Machine-learning estimates for materials that may not exist (not calculations).

| Crystal | Theory | Remark | Ec − EF at the interface [eV] |
|---|---|---|---|
| c-BN(001) with a VCoSi overlayer | ML-r2SCAN with HSE06 band edges | this method failed a lab check | 3.16 |
| BAs(001) with a Hf4CuSi4 overlayer | ML-r2SCAN with HSE06 band edges | this method failed a lab check | 1.08 |
| AlGaN2(000-1) with a CoIn3 overlayer | ML-r2SCAN with HSE06 band edges | this method failed a lab check | 2.55 |
| ZnO(10-10) with a ZrAg overlayer | ML-r2SCAN with HSE06 band edges | this method failed a lab check | -0.31 |
| diamond(100) with a LaNi3 overlayer | ML-r2SCAN with HSE06 band edges | this method failed a lab check | 4.19 |
| Ge(111) with a ScZn overlayer | ML-r2SCAN with HSE06 band edges | this method failed a lab check | 0.34 |
| Cd2SeTe(110) with a HfNi2Ga overlayer | ML-r2SCAN with HSE06 band edges | this method failed a lab check | -0.29 |
| Co on AlGaN2(000-1) | ML-r2SCAN with HSE06 band edges | this method failed a lab check | 2.09 |